Calculated results with some random noise added

{"compound": "wurtzite AlN", "space_group": "P63mc", "system": "Ge_Al-Li_Al complex", "method": "approximate HSE06", "complex binding energy for total charge 0 [eV]": 1.14}
{"compound": "monoclinic ZrO2", "system": "substitutional Mg on the Zr sublattice beside a Hf atom occupying a Zr site", "method": "approximate HSE06", "binding energy of the neutral pair [eV]": -0.07}
{"compound": "ZrN", "space_group": "Fm-3m", "system": "O hopping via vacancies, rock-salt, on N's site, paired with a vacancy of N", "method": "approximate r2SCAN", "migration enthalpy (in all three dimensions) [eV]": 3.26}
{"compound": "ZnSe", "system": "Cl(Se) diffusing via V(Se) with charge +3, zinc-blende", "method": "approximate r2SCAN", "remark": "The guest and the vacancy have formal charges of one sign, so they may repel, and be kept together only by the definition", "migration barrier (in all three dimensions) [eV]": 1.84}